We used a machine-learned model to estimate what the named method would give for every value below; these are not calculations or measurements. Some random noise has been added.

Estimated best-site segregation energy (interface minus semiconductor interior) for the Ta_i defect at the Ge(111) face beneath a layer of Nb (bcc) (remark: an idealized interface) (ML-estimated r²SCAN): -4.28 eV.
For an interface holding 1/3 ML of hydrogen between In(101) and Ta2O5(111) (remark: not checked against measurements), ML-estimated r²SCAN gives the relaxed work of separation (impurity left on the energetically preferred surface) as about 0.3 J/m^2.
The predicted relaxed work of adhesion for the NiAl(110)/MgF2(110) junction incorporating titanium impurities at 5.1e14 cm⁻² (remark: not checked against measurements), using ML-estimated r²SCAN, is 0.7 J/m^2.
In this work, the incremental binding energy (separate cluster and interstitial minus the combined complex, all neutral) for a vacancy decorated with four P on adjacent substitutional sites in germanium after capturing a single hafnium interstitial at the ML-estimated HSE06 level is about 3.0 eV.
We report the ML-estimated r2SCAN+rVV10 relaxed work of separation (cost per unit area of detaching the film, with the impurity on the more favourable face) for the Cu(001)/Mo2C(111) stack with 4.1e14 hydrogen atoms per square centimetre between the layers (remark: this method has passed no lab check, and failed one on pairs that react) as about 2.8 J/m^2.
Applied to the a-Al0.6Nd0.4O1.5/Si(001) heterointerface hosting substitutional arsenic on the Si site (remark: an idealized interface; a learned potential made the glass), ML-estimated r²SCAN gives the interface segregation energy (lowest-energy interface site minus semiconductor bulk site) as -0.5 eV.
The ML-estimated HSE06 result for the binding energy Eb for neutral pair from neutral constituents (positive = bound) of the (Sb_O–Au_i) defect complex in α-quartz germanium dioxide (P3121) is about 0.45 eV.
For the complex formed when the titanium interstitial joins the vacancy-centred BeV cluster in Si, ML-estimated HSE06 gives the trapping energy (energy released when the neutral cluster binds one more neutral interstitial) as 3.0 eV.
Here the best-site segregation energy (interface minus semiconductor interior) for Nb3Rh (relaxed from COD 1538197) on Si(001) with a single indium atom replacing Si at the interface (remark: an idealized interface) is given by ML-estimated r²SCAN as -1.18 eV.
The short answer is that the ML-estimated HSE06 E$_{b}$ for neutral defects (isolated defects minus complex) for a nearest-neighbor Cr$_\text{Si}$–Ta$_\text{i}$ pair in zinc-blende SiGe (#216, ordered mixed crystal) is 2.8 eV.
Evaluating the total binding energy (neutral cluster relative to all its separate neutral parts, positive if bound) for the vacancy-centred In2P2V cluster in diamond-cubic Ge (Fd-3m) with ML-estimated HSE06 gives 4.6 eV.
For Pd(111) on MgAl2O4(001) with nitrogen at a coverage of 0.24 ML trapped beneath the film (remark: this method failed a lab check: a work of adhesion's change between two substrates), we find the ML-estimated r2SCAN+rVV10 work of separation (relaxed separated slabs minus the joined interface, per unit area, with the impurity on its preferred side) to be 0.69 J/m^2.
With exchange and correlation described by ML-estimated HSE06, the association energy (positive = bound) for neutral pair from neutral constituents for a defect pair of iron in an interstitial position and a silicon substitutional in α-germanium is 0.12 eV.
